Q: What does ML-r²SCAN give for Y2RuSi2 (C2/m)?
A: The 33 component of the elastic stiffness tensor in Voigt notation is 202 GPa.

Task: estimate the ML-HSE06 result for MnCuTePSe4 (P-1).
Answer: estimated smallest direct gap 1.53 eV

Q: What does ML-r2SCAN+rVV10 give for Ba3Mg2P4 (C2/m)?
A: The D(E_F) is 0.0502 per eV per atom.

Q: What does ML-r²SCAN give for AlMgSn2 (Cmcm)?
A: The σ_abs/V for a small spherical nanoparticle in water at λ = 400–700 nm is 6.96 μm²/μm³.